Rough figures, taken from calculations and perturbed at random

cubic Y2O3 (Ia-3), Ca on the Y site next to a Si_Y substitution
functional: approximate HSE06
charge-conserving binding energy for Ca_Y(-1) + Si_Y(-1) → Ca_Y–Si_Y(-2): -0.15 eV

orthorhombic Si2N2O, B on Si's site next to P on Si's site
functional: approximate HSE06
remark: some electrons of B_Si–P_Si(-4) may be the host's own; B_Si–P_Si(-4) may not be converged; the host may rearrange around B_Si–P_Si(-4)
-2/-4 ionization level above the VBM: 6.32 eV

4H-SiC, nearest-neighbor pair of the C vacancy and As at a Si site
functional: approximate HSE06
binding energy for all-neutral constituents: 2.63 eV

monoclinic HfO2 (P21/c), Zr in place of one Hf atom next to a F_i interstitial
functional: approximate HSE06
remark: the host may rearrange around Zr_Hf–F_i(0); Zr_Hf–F_i can rearrange into a lower defect; the host may rearrange around F_i(0); F_i can rearrange into a lower defect
neutral-state association energy: -0.07 eV

hexagonal GaN, O at a N site paired with interstitial F
functional: approximate HSE06
remark: F_i can rearrange into a lower defect
complex binding energy with E_F at mid-gap: 0.99 eV

HfZrO4 (Pc), single N atom replacing O directly beside one Ti atom in place of a host Hf atom, an ordered alloy
functional: approximate HSE06
complex binding energy for total charge -1: 0.5 eV

C (Fd-3m), Be_C-Be_C complex
functional: approximate HSE06
binding energy with pair and constituents neutral: 3.1 eV

zinc-blende GaAs (F-43m), Se_As-Sn_Ga complex
functional: approximate HSE06
binding energy (Fermi level at the valence band's top): -0.8 eV

α-Al2O3, Hf replacing an Al atom paired with a H atom at an interstitial site
functional: approximate HSE06
-1/-2 level, VBM-referenced: 7.96 eV

α-quartz SiO2, aluminum replacing a silicon atom
functional: approximate HSE06
0/-1 charge-state transition energy above the VBM: 0.77 eV

bulk hexagonal BN, H_i interstitial beside N replacing a B atom
functional: approximate HSE06
remark: the host may rearrange around N_B–H_i(-1)
complex binding energy for total charge -1: 0.98 eV

ZnSe (F-43m), W migration by the interstitial mechanism, zinc-blende, charge +1, unpaired electrons: 1
functional: approximate r2SCAN
remark: The search reached its limit of time before it had tried every likely hop, so a lower path is likelier than usual; If the spin changes on the way, to 3 unpaired electrons, the barrier in r2SCAN could be as low as 0.72 eV
energy barrier for diffusion (excluding formation) (in all three dimensions): 1.17 eV

bixbyite In2O3 (Ia-3), complex of the C-on-O substitution and one Sn atom in place of a host In atom at nearest-neighbour separation
functional: approximate HSE06
remark: C_O–Sn_In(+5) may not be converged
energy of the +5/+2 transition below the conduction band bottom: 0.7 eV

InGaZnO4 (P2/m), Ga replacing a Zn atom next to an extra, interstitial O atom, an ordered alloy
functional: approximate HSE06
stabilization energy of the pair in Ga_Zn(+1) + O_i(0) → Ga_Zn–O_i(+1): -0.21 eV

rutile SnO2 (P42/mnm), C on O's site
functional: approximate HSE06
remark: C_O(+4) may not be converged; the host may rearrange around C_O(+4)
+4/+2 level, VBM-referenced: 1.21 eV

bulk 2H-MoS2, N_S-O_S complex
functional: approximate HSE06
binding energy (positive if they attract) (Fermi level at the conduction band's bottom): -0.24 eV